Predictions of a model fitted to DFT for materials that may not exist:

benitoite-type BaSi4O9, Ba vacancy (V_{Ba}) diffusion, ion charge: 2, path: the easiest by ML-r2SCAN on a learned potential's paths → migration barrier 2.04 eV
Mg4Zr3TiO12 (I4mm), Mg migration by the interstitial mechanism, charge: 2, path: the easiest by ML-HSE06 on a learned potential's paths → migration barrier 1.18 eV
ZrRu7O16 (No. 71), O vacancy (V_{O}) diffusion, path: the easiest by ML-r2SCAN on a learned potential's paths → migration barrier 1.39 eV
InPbCl3 (No. 62), Cl vacancy (V_{Cl}) diffusion, ion charge: -1, path: the easiest by ML-HSE06 on a learned potential's paths → migration barrier 0.29 eV
Sr2CoAsO6 (C2/m), O migration by the vacancy mechanism, charge: -2, path: the easiest by ML-HSE06 on a learned potential's paths → migration barrier 0.77 eV
HfY6SrN8 (No. 225), Sr vacancy (V_{Sr}) diffusion, ion charge: 2, path: the easiest by ML-r2SCAN on a learned potential's paths → migration barrier 2.66 eV
WCrCa2Sr2Ba2N8 (No. 70), Ca vacancy (V_{Ca}) diffusion, ion charge: 2, path: the easiest by ML-r2SCAN on a learned potential's paths → migration barrier 2.22 eV
Gd2BaO6 (No. 162), interstitial Ba diffusion, ion charge: 2, path: the easiest by ML-HSE06 on a learned potential's paths → migration barrier 0.58 eV
VZrO4 (No. 88), Zr vacancy (Va_{Zr}) diffusion, ion charge: 3, path: the easiest by ML-r2SCAN on a learned potential's paths → migration barrier 3.21 eV
ZrPuO4 (No. 2), O vacancy (V_{O}) diffusion, ion charge: -2, path: the easiest by ML-HSE06 on a learned potential's paths → migration barrier 0.55 eV
HgTi5B8 (No. 47), interstitial B diffusion, path: the easiest by ML-r2SCAN on a learned potential's paths → migration barrier 1.10 eV
Zr7Si7NiRh7W3 (R-3m), Zr migration by the vacancy mechanism, path: the easiest by ML-r2SCAN on a learned potential's paths → migration barrier 2.48 eV